Estimates from a network trained on simulations for real and hypothetical materials (not calculations):

When hexagonal Tb3CuSiS7 in P6_3, No. 173 is calculated with ML-r²SCAN, the bulk modulus is 75 GPa. We ran ML-HSE on the (110) facet of monoclinic RbHg2O2 in C2/m, No. 12 (from the bulk band edges) and found that its ionization energy is 4.92 eV. We ran ML-r²SCAN and r²SCAN+rVV10 on Ba3Sn2S7 in P21/c and found that its static dielectric constant is 12.4. We ran ML-r²SCAN+rVV10 on triclinic As3H5NO2 in P1, No. 1 and found that its estimated band gap is 3.14 eV.